All values below are estimates from a machine-learned model of what the named method would give, not calculations or measurements. Some random noise has been added.

Note that the ML-estimated DFT-HSE06 pairing energy (> 0 is attractive) for neutral pair from neutral constituents for a Li–Br defect pair (Li_{i}–Br_{Si}) in diamond cubic silicon (Fd-3m, no. 227) is about 0.4 eV.
Using ML-estimated DFT-HSE06, we find that the pair binding energy (neutral pair from neutral constituents, > 0 is attractive) for interstitial N neighboring a Bi substitutional in diamond-cubic Ge (Fd-3m) is 1.1 eV.
Next is Ag on Ge's site next to interstitial Co in diamond-cubic Ge (Fd-3m), where ML-estimated DFT-HSE06 puts the binding energy (positive if they attract) (between neutral defects) at 1.2 eV.
The ML-estimated DFT-HSE06 data give the E_bind (neutral defects, positive if bound) for a pair made of a Si vacancy and F in an interstitial position in zinc-blende Si₀.₅Ge₀.₅ (an ordered alloy) as 2.21 eV.
The E_bind (neutral pair from neutral constituents, positive if bound) for a defect pair of a Zr interstitial and substitutional Bi (Zr_{i}–Bi_{Ge}) in diamond-cubic Ge (Fd-3m), according to ML-estimated DFT-HSE06, is 0.4 eV.
For interstitial Au next to interstitial H in zinc-blende SiGe (F-43m, an ordered alloy), the E_bind for neutral pair from neutral constituents (positive means attraction) expected from ML-estimated DFT-HSE06 is 1.8 eV.
The ML-estimated DFT-HSE06 result for the total association energy (energy released when the vacancy and all dopants come together, all species neutral) of a vacant site bordered by three S and one Ge in substitutional positions in diamond cubic Si (Fd-3m) is 8.7 eV.
The value we adopt for the ML-estimated DFT-HSE06 binding energy (positive if they attract) (between neutral defects) of the Sr-Sc pair (Sr_Si–Scᵢ) in zinc-blende SiGe (chemically ordered alloy) is 2.8 eV.
Next is one fluorine atom in an interstitial position attached to a complex of one vacancy and one S on adjoining lattice sites in diamond cubic Si (Fd-3m), where ML-estimated DFT-HSE06 puts the interstitial trapping energy (energy before capture minus energy after, neutral charge states throughout) at 3.08 eV.
For the Nb_i defect attached to a dopant-vacancy complex of composition NV in diamond cubic elemental silicon, the sequential binding energy (energy with which the preformed neutral cluster holds one further neutral interstitial) at the ML-estimated DFT-HSE06 level of theory is 3.3 eV.
Turning to an interstitial boron atom attached to a vacancy with one N on neighbouring lattice sites in diamond-cubic Ge (Fd-3m) (remark: all defects neutral), the ML-estimated DFT-HSE06 binding energy of the added interstitial amounts to about 4.14 eV.
The ML-estimated DFT-HSE06 result for the trap binding energy (last interstitial only, all species neutral, positive if trapped) of the defect in elemental silicon-I made by adding the Co_i defect to a dopant-vacancy complex of composition As2V is 3.13 eV.
For the pairing energy for neutral pair from neutral constituents (energy released on pairing) of a pair made of interstitial Cu and interstitial Cu (Cu_{i}–Cu_{i}) in diamond-cubic germanium, ML-estimated DFT-HSE06 yields 0.1 eV.
Result for Cd on Ge's site next to Ru on Ge's site in zinc-blende SiGe (F-43m, an ordered alloy), ML-estimated DFT-HSE06 level, complex binding energy (> 0 is attractive) for neutral defects: about 0.2 eV.
